Properties predicted by machine learning for known or invented materials (not calculations)

When tetragonal ZnSiAs₂(100) covered by orthorhombic SnS(100) is calculated with ML-r2SCAN+rVV10 (remark: this method failed a lab check), the separation work is 0.36 J/m^2.

When a neutral Se vacancy (VSe) in CuCd₂InSe₄ (Cm) (Se-rich growth conditions) is calculated with ML-r2SCAN+rVV10, the formation energy E_f is 2.03 eV.

We ran ML-HSE06 + spin-orbit coupling on the AlSb–Al₀.₀₆₂₅Ga₀.₉₃₇₅As₀.₅₆₂₅Sb₀.₄₃₇₅ heterointerface (substrate: GaSb(001)) (remark: this method failed a lab check) and found that its valence-band edge of AlSb above that of Al₀.₀₆₂₅Ga₀.₉₃₇₅As₀.₅₆₂₅Sb₀.₄₃₇₅ is -0.29 eV.

When amorphous Si0.7Sc0.3O1.59N0.18 on 4H-SiC is calculated with ML-r2SCAN with hybrid band edges (remark: a learned potential made the glass; this method failed a lab check), the conduction band discontinuity (Si₀.₇Sc₀.₃O₁.₅₉N₀.₁₈ relative to 4H-SiC) is 2.17 eV.

We ran ML-DFT-r2SCAN on Ba2SrCa12Tm (P-6m2) and found that its E_f is 0.04 eV atom⁻¹.

When La₉Al₉Ni₂Sn₂Te₄Ru (P-62m) is calculated with ML-DFT-r2SCAN, the bare plasma frequency ωpl is 1.86 eV.

When TiN(001) bonded to Ta-terminated Ta₂AlC(0001) is calculated with ML-r2SCAN+rVV10 (remark: this method failed a lab check), the ideal work of separation (W_sep) is 2.99 J/m^2.

We ran ML-r2SCAN+rVV10 with HSE06 band edges on Pbcn CaB2O4(101) on P4/nmm BiOBr(001) and found that its valence-band edge of CaB₂O₄ above that of BiOBr is -0.21 eV.

We ran ML-r2SCAN with HSE06's shift on amorphous SiBaTiOx (Si:Ba:Ti = 65:28:7) (remark: a learned potential made the glass; this method failed a lab check) and found that its estimated Tauc gap is 4.71 eV.

We ran ML-DFT-r2SCAN on Sc3Mn (Pnma) and found that its E_f is 0.02 eV atom⁻¹.

When Ti₃Al₂ (I4/mmm) is calculated with ML-r2SCAN, quasi-harmonic to first order, the mean linear thermal expansion coefficient at room temperature from r2SCAN is 9.1 10⁻⁶/K.

We ran ML-DFT-r2SCAN on HfTiCr₃Fe₃Ni₂₄ (P-3m1) and found that its bare plasma frequency ωpl is 2.28 eV.

When 1L SnO contacted by CoSi₂(111) is calculated with ML-r2SCAN+rVV10, the work of separation without relaxation is 1.21 J/m^2.

We ran ML-DFT-r2SCAN on Ru₂Rh₄Pt (R-3m) and found that its E_f is 0.00 eV atom⁻¹.

We ran ML-DFT-r2SCAN on the copper–tungsten anti-site defect pair in Cu₃W₂O₉ (Pnma) (charge: 0) and found that its antisite pair formation energy (nearby sites) is 4.08 eV.

When amorphous In25Te75 is calculated with ML-r2SCAN with HSE06's shift (remark: a learned potential made the glass; this method failed a lab check), the estimated Tauc gap is 0.79 eV.

We ran ML-DFT-r2SCAN on a dilute Se impurity in In (I4/mmm) and found that its heat of solution with respect to the pure elemental solute is -0.08 eV.

We ran ML-DFT-r2SCAN on Fe₁₁Co₂Pt₃ (Pm-3m) and found that its K0 is 198 GPa.

When a neutral Au vacancy (VAu) in NiH₄Ir₅Pd₅Au (Cm) (Au-rich growth conditions) is calculated with ML-DFT-r2SCAN, the formation energy E_f is 0.72 eV.

We ran ML-r2SCAN+rVV10 with HSE06 band edges on a film of tetragonal NbPd₃(001) on triclinic Ca₂V₂O₇(100) (remark: this method failed a lab check) and found that its n-type Schottky barrier is 0.67 eV.

We ran ML-DFT-r2SCAN on LiTaGaCo₃ (Cm) and found that its G is 90 GPa.

We ran ML-DFT-r2SCAN on BaPt₂Ge₂ (P-6) and found that its αV/3 at room temperature is 12.9 10⁻⁶/K.

We ran ML-DFT-r2SCAN on Hf5Ga3 on AlN(0001) and found that its interface energy is 1.89 J/m^2.

When 1L BiOCl contacted by TiSe₂ is calculated with ML-r2SCAN+rVV10, the work of separation without relaxation is 0.22 J/m^2.

We ran an ML model of a dielectric-dependent hybrid + spin-orbit coupling on the La₀.₅Bi₀.₅Al₀.₂₅Sc₀.₇₅O₃–SrHf₀.₇₅Sn₀.₂₅O₃ heterointerface (substrate: LaInO₃(001)) (remark: this method failed a lab check) and found that its conduction-band edge of SrHf₀.₇₅Sn₀.₂₅O₃ above that of La₀.₅Bi₀.₅Al₀.₂₅Sc₀.₇₅O₃ is 1.74 eV.

We ran ML-DFT-r2SCAN on the amorphous SiO₂/HfO₂ interface with 10.9×10¹⁴ cations per cm² (50% Po, 50% Zr) added as an oxide layer (remark: a learned potential made the glass; this method failed a lab check; the HfO2 is largely crystalline) and found that its shift in threshold voltage is -0.679 V.

We ran ML-r2SCAN+rVV10 on BiSn₃Te₂ (P-3m1) and found that its K0 is 46.6 GPa.

We ran ML-r2SCAN+rVV10 on orthorhombic Bi₂S₃(100) covered by orthorhombic Ca₃SiO(100) (remark: this method failed a lab check) and found that its separation work is 1.32 J/m^2.

We ran ML-DFT-r2SCAN on C₂₃H₁₅NO (001) (P2₁) and found that its ΔE_S* (r2SCAN) is 0.24 eV.

When amorphous germanium hafnium oxide (Ge₀.₅₇Hf₀.₄₃O₂) is calculated with ML-r2SCAN+rVV10 (remark: a learned potential made the glass), the Young's modulus is 88 GPa.

When RhPo₆Br₃ (R-3c) (calculated at 300 K) is calculated with ML-r2SCAN+rVV10, the lattice thermal conductivity κ_pure of isotopically pure material is 0.88 W m⁻¹ K⁻¹.

We ran ML-r2SCAN+rVV10 on ordered Cs₁.₅Na₁.₅PaTe₂Se₂ (I4₁/a) and found that its E_f is -1.36 eV atom⁻¹.